Estimates for ideal, clean interfaces

Crystal & Theory & Remark & Interfacial work of separation [J m-2] \\
\hline
La(001) on top of ZrO2(101) (tetragonal zirconia structure) & surrogate r²SCAN+rVV10 & this method failed a lab check: a work of adhesion's change between two substrates & 1.42 \\
RbSmS2(0001) [R-3m] grown on SrMg2Bi2(0001) [P-3m1] & surrogate r²SCAN+rVV10 & - & 0.24 \\
Ta5Si3(110) [I4/mcm] grown on Pd3Sn(110) [Pm-3m] & surrogate r²SCAN+rVV10 & - & 3.95 \\
ZrTe5(010) [Cmcm] grown on TlBiTe2(0001) [R-3m] & surrogate r²SCAN+rVV10 & this method failed a lab check: work of separation & 0.27 \\
Sn(100) [I4_1/amd] grown on Zr3Al3C5(0001) [P6_3/mmc] & surrogate r²SCAN+rVV10 & - & 1.97 \\
LaCu2(0001) [P6/mmm] grown on K2Se(110) [Fm-3m] & surrogate r²SCAN+rVV10 & this method failed a lab check: work of separation & 0.82 \\
P-6m2 MoC(11-20) on I-42d CuGaS2(103) & surrogate r²SCAN+rVV10 & this method failed a lab check: work of separation & 2.48 \\
ZrS(001) [P4/nmm] grown on Pb(100) [Fm-3m] & surrogate r²SCAN+rVV10 & - & 0.69 \\
I4/mmm TiH2(101) on Fd-3m NdMg2(111) & surrogate r²SCAN+rVV10 & - & 1.8 \\
Ag(111) [Fm-3m] grown on TaNi3(100) [Pmmn] & surrogate r²SCAN+rVV10 & - & 2.99 \\
YCu5(0001) [P6/mmm] grown on WC(11-20) [P-6m2] & surrogate r²SCAN+rVV10 & - & 3.85 \\
NiAl(110) on top of PbF2(111) (fluorite type) & surrogate r²SCAN+rVV10 & this method failed a lab check: a work of adhesion's change between two substrates & 1.08 \\
YH2(111) [Fm-3m] grown on ZnO(0001)B [P6_3mc] & surrogate r²SCAN+rVV10 & this method failed a lab check: work of separation & 2.35 \\
Mg(0001) [P6_3/mmc] grown on GeO2(100) [P4_2/mnm] & surrogate r²SCAN+rVV10 & this method failed a lab check: work of separation & 1.95 \\
VIr3(100) [Pm-3m] grown on NbSb2(10-1) [C2/m] & surrogate r²SCAN+rVV10 & - & 3.13 \\
R-3c InF3(10-14) on I41/amd TiO2(101) & surrogate r²SCAN+rVV10 & - & 1.46 \\